# Output of a DFT surrogate for known or invented materials (not calculations)

At the ML-HSE06 hybrid DFT level, Br15N3Y8 in Ibam shows a predicted energy gap of 3.97 eV.

According to ML-r2SCAN meta-GGA, amorphous La52Hf35Al13 oxide (remark: a learned potential made the glass) has a static dielectric constant of 21.3.

According to ML-r2SCAN with hybrid band edges, a-Sc0.9Ta0.1O1.6 deposited on Si (remark: a learned potential made the glass; this method failed a lab check) has a barrier height for electrons going from the semiconductor to the insulator of 1.43 eV.

At the ML-r2SCAN meta-GGA level, a (411)-oriented Pb8Ru surface in I4/mmm shows a specific surface energy of 0.34 J m-2.

At the ML-r2SCAN+rVV10 level, Ce(001) on Ta2O5(100) (B-type pentoxide structure) (remark: this method failed a lab check) shows a work of interfacial separation per unit area of 2.14 J m-2.

At the ML-r2SCAN meta-GGA level, a neutral boron vacancy (Vac_{B}) in B3ScV in Cmcm (B-rich growth conditions) shows an E_f of 2.96 eV.

According to ML-r2SCAN+rVV10, As20Ge24Na56 glass (remark: a learned potential made the glass) has a material density of 3.55 g cm⁻³.

At the ML-r2SCAN meta-GGA level, the crystalline Co3Al/a-Al2O3 interface (remark: a learned potential made the glass) shows an unrelaxed interfacial separation energy per unit area of 1.63 J m-2.